Machine-learning estimates, not calculations

When I4/mmm WSi2(101) on P63/mmc Zr2N2S(0001) is calculated with ML-predicted r2SCAN+rVV10 (remark: this method failed a lab check: work of separation), the work of separation is 2.13 J/m².

We ran ML-predicted r2SCAN+rVV10 on the Pd<sub>2</sub>Ge(10-10)/TaAs<sub>2</sub>(20-1) interface and found that its work of separation is 2.32 J/m².

When the YZn(110)/NiSb(0001) interface is calculated with ML-predicted r2SCAN+rVV10, the work of separation is 3.3 J/m².

When the Zr<sub>2</sub>Ni(110)/SnO(001) interface is calculated with ML-predicted r2SCAN+rVV10 (remark: this method failed a lab check: work of separation), the work of separation is 1.53 J/m².